- Hf₀.₅₂Zn₀.₃₆Ga₀.₀₈Zr₀.₀₄O₁.₆ glass: ML-r2SCAN+rVV10 (remark: a learned potential made the glass) formation energy -2.98 eV per atom
- glassy Co₀.₈₁Ta₀.₁₄Ga₀.₀₅: ML-DFT-r2SCAN (remark: a learned potential made the glass) formation energy 0.06 eV per atom
- In₀.₅₈Sn₀.₃₇Ge₀.₀₅O₁.₇₁ glass: ML-r2SCAN+rVV10 (remark: a learned potential made the glass) formation energy -1.77 eV per atom
- Hf₀.₅₁Zr₀.₃₇Si₀.₁₂O₂ glass: ML-r2SCAN+rVV10 (remark: a learned potential made the glass) formation energy -3.61 eV per atom